Machine-learning estimates for possibly hypothetical materials (not calculations):

When Bi(0001) [R3̄m]/BiOCl(001) [P4/nmm] is calculated with ML-r2SCAN+rVV10 with HSE06 band edges (remark: this method failed a lab check), the electron injection barrier is -0.26 eV.

When HfNpScNbV₂O₁₀ (P1) is calculated with ML-HSE06 hybrid DFT, the ε_inf is 5.41.